crystal, space group, functional, absorption of a small sphere in water (700 to 1350 nm) [μm²/μm³]
trigonal Al4B3Ni6Zn2, "P31m, No. 157", ML-r²SCAN, 6.7
tetragonal Al2NiRuSr, "I-4m2, No. 119", ML-r²SCAN, 5.3
hexagonal BaRuSe, "P-6m2, No. 187", ML-r²SCAN+rVV10, 4.4
trigonal BaIn2Ru2Sr, "P-3m1, No. 164", ML-r²SCAN, 5.4
monoclinic CaCu4P3PdTi, "C2/m, No. 12", ML-r²SCAN, 5.2
NaGeSb, P63mc, ML-r²SCAN+rVV10, 1.2
monoclinic SbSc5Se5, "C2/m, No. 12", ML-r²SCAN, 14
Y3Pb4Si6, P-3m1, ML-r²SCAN, 4.5
orthorhombic PdPrSn, "Pnma, No. 62", ML-r²SCAN, 7.5
trigonal Ir2MoPt, "P3m1, No. 156", ML-r²SCAN, 2.8
Sr2Ni4AgZn3, P-4m2, ML-r²SCAN, 5.4
orthorhombic GaHf3N, "Cmcm, No. 63", ML-r²SCAN, 6.4
tetragonal GaHfPdSn, "I-4m2, No. 119", ML-r²SCAN, 4.8
cubic AlCrFeRh, "F-43m, No. 216", ML-r²SCAN, 2.9
tetragonal Al5Au8Pd5Rh2, "P-4, No. 81", ML-r²SCAN, 4.8
rhombohedral Ge2HfTi, "R-3m, No. 166", ML-r²SCAN, 5.2
monoclinic Al2Co12Fe9Ga, "P2/m, No. 10", ML-r²SCAN, 6.1
CaPt6Sn4, P-6m2, ML-r²SCAN, 5.8
YCo2Cu3, P6/mmm, ML-r²SCAN, 4.7
hexagonal Ir2Os17Si3Zr54, "P63/mmc, No. 194", ML-r²SCAN, 4.3
tetragonal Cu5Ni15Pd4Pt2Rh6, "I4/mmm, No. 139", ML-r²SCAN, 3.0
Mg9Al3Ag4S2, P-6m2, ML-r²SCAN, 3.7
tetragonal BaCuLi2Zn, "I-4m2, No. 119", ML-r²SCAN, 4.3
La2YMgN, P4/mmm, ML-r²SCAN, 7.2
orthorhombic Ag6In5Sc3, "Immm, No. 71", ML-r²SCAN, 5.5
rhombohedral Al4C6Ti3, "R-3m, No. 166", ML-r²SCAN, 8.0
monoclinic CuGe3Sc3, "C2/m, No. 12", ML-r²SCAN, 5.9
hexagonal Au5Sr, "P6/mmm, No. 191", ML-r²SCAN, 5.2
tetragonal Au2Ca2In, "I4/mmm, No. 139", ML-r²SCAN, 4.6
tetragonal InPd15Sc4, "P4/mmm, No. 123", ML-r²SCAN, 6.0
cubic Al8NbPdSc, "F-43m, No. 216", ML-r²SCAN, 3.8
rhombohedral Al3Ru4W, "R-3m, No. 166", ML-r²SCAN, 3.9